Estimated by a model fitted to DFT

| Formula | Method | Remark | W_sep [J/m2] |
|---|---|---|---|
| Pbam Ru5Si3(100) on P-421c Pd4S(100) | ML-r²SCAN+rVV10 | - | 3.9 |
| Pd(111) deposited on Sr-terminated SrHfO3(010) | ML-r²SCAN+rVV10 | this method failed a lab check: a work of adhesion's change between two substrates | 1.2 |
| Ta(110) deposited on TiAl-terminated Ti3AlC(111) | ML-r²SCAN+rVV10 | this method has passed no lab check, and failed one on pairs that react | 4.7 |
| CuPd(110) deposited on MgGa2O4(001) | ML-r²SCAN+rVV10 | this method failed a lab check: a work of adhesion's change between two substrates | 1 |
| I-42m NiSi3P4(101) on P6_3mc ZnO(11-20) | ML-r²SCAN+rVV10 | - | 1.4 |
| Pa-3 RuTe2(110) on Pm-3m Sr3BiN(110) | ML-r²SCAN+rVV10 | - | 1 |
| Fm-3m NdTe(100) on Pm-3m ScRh3(100) | ML-r²SCAN+rVV10 | - | 2.9 |
| Pm-3m ZrRh3(111) on R3m InSe(0001) | ML-r²SCAN+rVV10 | this method failed a lab check: work of separation | 1.3 |
| Fm-3m NbC(100) on Pbam Y4C5(110) | ML-r²SCAN+rVV10 | - | 1.8 |
| P6_3/mmc ScTe(10-10) on Immm V3B4(110) | ML-r²SCAN+rVV10 | - | 1.4 |
| Fd-3m ZrMo2(100) on Fd-3m Bi2Ir2O7(100) | ML-r²SCAN+rVV10 | - | 5.6 |
| Rh(111) deposited on YSi(111) | ML-r²SCAN+rVV10 | this method has passed no lab check, and failed one on pairs that react | 3.9 |
| I4/mmm WSi2(001) on Pa-3 PdSb2(110) | ML-r²SCAN+rVV10 | - | 2.2 |
| I4/mmm TiGa3(001) on F-43m TbNiSb(110) | ML-r²SCAN+rVV10 | this method failed a lab check: work of separation | 2.3 |
| Fd-3m Fe3O4(110) on R-3m LiPb(11-20) | ML-r²SCAN+rVV10 | - | 1.3 |
| Ibam SiSe2(010) on P4_2/mnm GeO2(101) | ML-r²SCAN+rVV10 | - | 0.2 |
| P6_3/mmc Ru2B3(10-10) on Immm RbO(001) | ML-r²SCAN+rVV10 | this method failed a lab check: work of separation | 0.5 |
| Cmcm CaSO4(100) on I4_1/amd LuVO4(100) | ML-r²SCAN+rVV10 | - | 1.3 |
| P6_3/mmc Tb(0001) on Fm-3m NbC(100) | ML-r²SCAN+rVV10 | - | 2.8 |
| P4_2/mnm CrO2(110) on P-3m1 HfS2(0001) | ML-r²SCAN+rVV10 | this method failed a lab check: work of separation | 0.5 |
| Im-3m Na(111) on P63/mmc MoTe2(0001) | ML-r²SCAN+rVV10 | this method failed a lab check: work of separation | 0.6 |
| Pnma HfSi(001) on Pnma NiSi(001) | ML-r²SCAN+rVV10 | - | 2.8 |
| Ca(111) deposited on AlN(10−10) | ML-r²SCAN+rVV10 | this method failed its lab check | 1.8 |
| Fm-3m ThN(111) on P4_2/mnm TaO2(100) | ML-r²SCAN+rVV10 | - | 2.6 |